These calculated values have been blurred a little, so none is exact

Task: estimate the approximate r²SCAN result for S migration by the vacancy mechanism in GaP in F-43m (zinc-blende, on P's site, paired with a vacancy of P, charge -2).
Answer: migration barrier (in all three dimensions) 2.65 eV